Machine-learned estimates follow: all values approximate what the named method would give, and none is a calculation or measurement. Some random noise has been added.

Q: What is the ML-estimated hybrid DFT (HSE06) binding energy (positive if they attract) (between neutral defects) for interstitial H next to interstitial Ta in zinc-blende SiGe (F-43m, an ordered alloy)? A: 1.7 eV.
For the binding energy (positive if they attract) (between neutral defects) of an interstitial B atom next to Bi on the Zn site in ZnO, ML-estimated hybrid DFT (HSE06) yields about 0.2 eV.
Based on ML-estimated DFT (r2SCAN), the segregation energy (dopant energy at the best interface site minus that inside the semiconductor) for Ge substituting for Si at the Si(001) face beneath a layer of amorphous Al₀.₆Ti₀.₄O₁.₇ (remark: an idealized interface; a learned potential made the glass) is estimated at -0.3 eV.
With the ML-estimated hybrid DFT (HSE06) functional, the E<sub>bind</sub> (neutral pair from neutral constituents, positive = bound) for the O–H complex (O<sub>i</sub>–H<sub>Te</sub>) in zincblende CdTe works out to 2.8 eV.
Note on an overlayer of Ir(111) on anti-CdI2-structured Ta₂C(0001) with N at 0.56 monolayer coverage at the buried interface (remark: this method has passed no lab check, and failed one on pairs that react): separation energy per unit area (after relaxation, impurity kept on the side that minimizes the energy) with ML-estimated r2SCAN+rVV10 is about 2.7 J/m^2.
The short answer is that the ML-estimated DFT (r2SCAN) solute segregation energy (energy with the dopant at its preferred interface site less that with it in the semiconductor) for an interstitial Fe atom at the boundary between Si(110) and a film of NiSi₂ (remark: an idealized interface) is -2.0 eV.
The ML-estimated hybrid DFT (HSE06) result for the binding energy (positive if they attract) (between neutral defects) of N on Se's site next to P on W's site in 2H-WSe2 (P63/mmc) is about 0.4 eV.
We consider RuAl(110) bonded to HfO₂(210) (polar orthorhombic hafnia type) with 6.1 F atoms per square nanometre in between (remark: this method failed a lab check: a work of adhesion's change between two substrates), for which the ML-estimated r2SCAN+rVV10 work of separation (relaxed, with the impurity staying on whichever surface gives the lower energy) is about 1.3 J/m^2.
